Values estimated by a neural network for real and hypothetical materials

melt-quenched amorphous Ni15Ge70S15 / ML-DFT (r2SCAN) (remark: a learned potential made the glass) / static relative permittivity ε_r: 22.8